Estimates for ideal, clean interfaces

| crystal | method | remark | work of separation [J/m²] |
|---|---|---|---|
| P6_3/mmc Ta4AlC3(0001)/Fm-3m Na2Se(110) junction | estimated r²SCAN+rVV10 | this method failed a lab check: work of separation | 1.25 |
| Fm-3m Al(111)/P4/mbm Hf3Ge2(100) junction | estimated r²SCAN+rVV10 | - | 2.79 |
| I4/mcm Hf2Si(101)/Pm-3m FeCo(110) junction | estimated r²SCAN+rVV10 | - | 3.7 |
| P4_2/mnm Ti2N(110)/I-42d CuBS2(101) junction | estimated r²SCAN+rVV10 | this method failed a lab check: work of separation | 3.31 |
| P6_222 NbSi2(0001)/P6_3mc CdSe(10-10) junction | estimated r²SCAN+rVV10 | this method failed a lab check: work of separation | 1.24 |
| Fm-3m LaMg3(110)/Fm-3m LiBr(110) junction | estimated r²SCAN+rVV10 | this method failed a lab check: work of separation | 0.48 |
| Pm-3m LaSn3(111)/P-3m1 PtSe2(0001) junction | estimated r²SCAN+rVV10 | - | 0.77 |
| P4/mmm NbIr(110)/Pna2_1 ZnCl2(010) junction | estimated r²SCAN+rVV10 | this method failed a lab check: work of separation | 1.53 |